Calculated results with some random noise added

Formula	Space group	Case	Method	Remark	Result
SiO2	P3221	Ga migration by the interstitial mechanism, α-quartz, charge +1	approximate HSE	-	migration energy barrier along the [0 0 1] direction 0.5 eV
In2 O3	Ia-3	diffusion of interstitial B, bixbyite, charge state +3	approximate r²SCAN	-	E_m (3D) 1.67 eV
O2 Zr1	P21/c	diffusion of interstitial Ni, monoclinic, charge state +2	approximate r²SCAN	At the highest saddle the closed shell isn't the lowest electronic state; If the spin changes on the way, to 2 unpaired electrons, the barrier in r2SCAN could be as low as 3.06 eV; If the spin changes on the way, to 2 unpaired electrons, the barrier in HSE06 could be as low as 2.79 eV	migration energy barrier E_m parallel to the (1 0 0) plane 3.73 eV
O3 Sc2	Ia-3	diffusion of the Zr_{Sc}-V_{Sc} complex, bixbyite, charge state -2	approximate HSE	-	E_m (3D) 3.41 eV
Mg1 O1	Fm-3m	diffusion of interstitial Cl, rock-salt, charge state +1	approximate r²SCAN	-	E_m (3D) 1.88 eV
C1 Si1	P63mc	diffusion of the Bi_{Si}-V_{Si} complex, 4H, charge state +1, unpaired electrons: 2	approximate r²SCAN	-	migration energy barrier E_m parallel to the (0 0 1) plane 6.71 eV
Hf1 O2	P21/c	diffusion of interstitial He, monoclinic, charge state 0	approximate HSE	-	migration energy barrier E_m parallel to the (1 0 0) plane 1.99 eV
CoSi2	Fm-3m	Re migration by the vacancy mechanism, fluorite-type, on Co's site, paired with a vacancy of Co	approximate r²SCAN	-	E_m (3D) 2.59 eV
As1 B1	F-43m	diffusion of the Y_{B}-V_{B} complex, zinc-blende, charge state -3	approximate HSE	In r2SCAN the search met a form with two or more host atoms on other elements' sites, 1.8 eV under the path's top	E_m (3D) 3.72 eV
B1 N1	F-43m	diffusion of interstitial Cl, zinc-blende, charge state -1	approximate HSE	The final single points moved r2SCAN's barrier by +0.13 eV, so it depends on the k-points, or on which electronic state a run finds; At the highest saddle the closed shell isn't the lowest electronic state; If the spin changes on the way, to 2 unpaired electrons, the barrier in r2SCAN in the smaller cell could be as low as 2.69 eV	E_m (3D) 2.59 eV
Ge1 Si1	F-43m	diffusion of interstitial Cu, ordered zinc-blende, charge state +1	approximate HSE	The lowest form's or the saddle's largest moves, in the smaller cell and then in HSE06, add up to over 0.8 Å, so HSE06's value is less sure	E_m (3D) 0.64 eV
La2 O3	P-3m1	diffusion of interstitial He, hexagonal, charge state 0	approximate r²SCAN	The lowest form's or the saddle's largest moves, in the smaller cell and then in HSE06, add up to over 0.8 Å, so HSE06's value is less sure	migration energy barrier E_m parallel to the (0 0 1) plane 1.18 eV